Properties predicted by machine learning for possibly hypothetical materials (not first-principles results):

When the interface of Sr0.5Ca0.5Hf0.25Sn0.75O3 with PbHfxTi1−xO3 (x = 0.5) (substrate: SrTiO3(001)) is calculated with an ML model of a dielectric-dependent hybrid+SOC (remark: this method failed a lab check), the conduction band offset of PbHf0.5Ti0.5O3 with respect to Sr0.5Ca0.5Hf0.25Sn0.75O3 is -0.92 eV.
We ran ML-r2SCAN+D3 on non-crystalline Si14As33Te15S38 (at.%) (remark: a learned potential made the glass) and found that its formation energy is -0.21 eV per atom.